Properties predicted by machine learning for real and hypothetical materials (not first-principles results)

When Mg8CuZn2 in C2/m is calculated with ML-r2SCAN, the predicted energy gap is 0.00 eV.
We ran ML-r2SCAN with HSE06 band edges on an O dopant on an As site in IrRhHf2As2 in #6 (in the growth limit that most favours this defect) (remark: further charges may be stable) and found that its formation energy with the Fermi level at midgap is 5.35 eV.
We ran ML-r2SCANh on Ti2ZnCaO6 in #186 and found that its optical dielectric constant is 4.44.
When Mg/Al-doped SiO2 glass (5 cation % Mg and 5 cation % Al) is calculated with an ML model of a learned potential, the density is 2.22 g/cm^3.